Estimates, from a fitted model

For each compound: ML-estimated band-gap energy [electron-volts]; ML-estimated formation enthalpy [eV/atom]; ML-estimated melting temperature T_m [K]; ML-estimated thermal conductivity [W/(cm K)]; ML-estimated bulk modulus [GPa]
GdFe2Bi0.97S0.03O6, 1.99, -2.14, 1600, 0.0237, 146
PNi2HO5, 4.36, -1.79, 1400, 0.0452, 100
cerium oxyselenide (Ce2O2Se), 2.27, -3.43, 2400, 0.0355, 93
platinum(II) fluoride (PtF2), 2.64, -1.22, 1000, 0.091, 106
Se2.9Bi2O0.1 (#62), 0.70, -0.31, 980, 0.0058, 37.9
K7YB2S8, 3.22, -1.38, 1100, 0.0094, 22.2
SrSe0.4Te0.6, 3.53, -2.13, 2000, 0.0383, 40.7
Ge0.14Si0.86S, 2.00, -0.56, 1100, 0.0287, 29.7
Ba3Gd2(SbS4)4, 2.14, -1.20, 1200, 0.0073, 33.3
Sn0.001Pb0.999O, 2.17, -1.14, 1100, 0.0327, 22.4
Cs0.06Rb0.94PSe6, 2.16, -0.42, 690, 0.0062, 14.0
K4Ca3Sb4 (#71), 1.00, -0.82, 1200, 0.0146, 24.4
La2.07Ho0.93NbO7, 3.80, -3.62, 2300, 0.0091, 123
Mg0.95Zn0.05CdTe2, 2.34, -0.75, 1200, 0.0222, 39.3
MnZnTe1.96Se0.04, 2.14, -0.54, 1300, 0.0352, 42.7
CdGe0.02Si0.98As2 (#122), 1.50, -0.19, 1100, 0.0411, 74